# Properties predicted by machine learning for known or invented materials (not calculations)

[ML-r2SCAN+rVV10] K3TiO (space group Pm-3m), (100) surface: surface energy γ = 0.2 J/m²
[ML-r2SCAN] LaGa2 (space group P6/mmm, no. 191), (10-10) facet: surface energy γ = 1.4 J/m²
[ML-r2SCAN+rVV10] Sn4P3H (space group R-3m), (01-18) surface: surface energy γ = 0.5 J/m²
[ML-r2SCAN] SrCa2In6O12 (space group P-6, no. 174), (10-11) facet: surface energy γ = 1.3 J/m²